Crystal & Space group & Functional & Predicted band gap [eV] \\
\hline
monoclinic H$_{20}$C$_{21}$N$_8$O$_7$ & C2, No. 5 & ML-r2SCAN+rVV10 & 2.23 \\
rhombohedral Al$_3$MnTa$_2$ & R$\bar{3}$m, No. 166 & ML-r2SCAN+rVV10 & 0.00 \\